These notes report only estimates from a machine-learned model of what the named methods would give, not calculations or measurements. Some random noise has been added.

The ML-DFT-HSE06 result for the E_b for neutral defects (> 0 is attractive) of an Y substitutional on Si neighboring Ru at an interstitial site in zincblende SiGe (modeled as an ordered alloy) is about 2.1 eV.
When the Ag(001)/Mo₂N(001) junction incorporating oxygen at a dose of 9.7e14 cm^-2 (remark: not checked against measurements) is treated with ML-DFT-r2SCAN, the work of separation after relaxation is 0.8 J m-2.
The ML-DFT-HSE06 value of the binding energy (positive if they attract) (between neutral defects) for the C-Zr pair (C_{W}–Zr_{i}) in 2H-WSe2 (P6_3/mmc) is 5.3 eV.
Based on ML-DFT-r2SCAN, the work of separation (relaxed separated slabs minus the joined interface, per unit area, with the impurity on its preferred side) for the Ni(001)/bixbyite-structured In₂O₃(110) boundary decorated with an amount of oxygen equivalent to 0.08 ML (remark: not checked against measurements) is estimated at about 1.53 J m-2.
For the work of separation of the Au(111)/B-terminated W₂B(001) boundary decorated with hydrogen at an areal density of 11.9 nm^-2 (remark: not checked against measurements), ML-DFT-r2SCAN yields 0.5 J m-2.
